Machine-learning estimates, not calculations

Crystal; Space group; Case; Functional; Remark; Result
GaN; -; pair made of substitutional As on the N site and an interstitial vanadium atom; ML-estimated HSE06 hybrid DFT; -; association energy for neutral pair from neutral constituents (positive means attraction) 0.45 eV
theta-Al2O3; No. 12; pair made of substitutional Nb on the Al site and an O interstitial; ML-predicted HSE06 hybrid DFT; -; association energy for (Nb_Al–O_i)²⁺ formed from Nb_Al²⁺ + O_i⁰ (positive means attraction) 0.28 eV
4H-SiC; -; vacancy-assisted diffusion of substitutional Sn on C sites, q = -1; estimated r2SCAN meta-GGA; -; migration barrier 4.99 eV
alpha-quartz SiO2; No. 154; pair made of substitutional Ca on the Si site and substitutional Cd on the Si site; estimated HSE06 hybrid DFT; -; association energy for (Ca_Si–Cd_Si)²⁻ formed from Ca_Si¹⁻ + Cd_Si¹⁻ (positive means attraction) 0.96 eV
monoclinic HfO2; No. 14; pair made of substitutional As on the O site and substitutional N on the O site; ML-predicted HSE06 hybrid DFT; shallow levels aren't counted; (2+/1+) level relative to the valence band maximum 2.69 eV
InGaZnO4; No. 10; pair made of an In vacancy and an O interstitial, atomically ordered alloy; ML-estimated HSE06 hybrid DFT; shallow levels aren't counted; (2-/3-) level relative to the valence band maximum 2.38 eV
monoclinic ZrO2; No. 14; pair made of substitutional Ca on the Zr site and substitutional In on the Zr site; surrogate HSE06 hybrid DFT; -; association energy for (Ca_Zr–In_Zr)⁰ formed from Ca_Zr⁰ + In_Zr⁰ (positive means attraction) 0.82 eV
bixbyite In2O3; Ia-3; interstitial Be next to interstitial Be; estimated HSE06 hybrid DFT; shallow levels aren't counted; (4+/2+) level relative to the valence band maximum 2.25 eV
ZnSe; -; pair made of substitutional Nb on the Zn site and an interstitial Mn atom; estimated HSE06 hybrid DFT; -; association energy for (Nb_Zn–Mn_i)⁰ formed from Nb_Zn⁰ + Mn_i⁰ (positive means attraction) 0.9 eV
zinc-blende CdTe; F-43m; Ag on Cd's site next to Ba on Cd's site; ML-HSE06 hybrid DFT; shallow levels aren't counted; (0/1-) level relative to the valence band maximum 0.2 eV
GaAs; -; pair made of substitutional Li on the Ga site and substitutional W on the Ga site; ML-HSE06 hybrid DFT; shallow levels aren't counted; (1+/0) level relative to the valence band maximum 0.55 eV
cubic diamond (C); -; pair made of substitutional Sn and an interstitial K atom; ML-estimated HSE06 hybrid DFT; -; association energy for (Sn_C–K_i)¹⁻ formed from Sn_C⁰ + K_i¹⁺ + 2 e⁻ (positive means attraction) 0.3 eV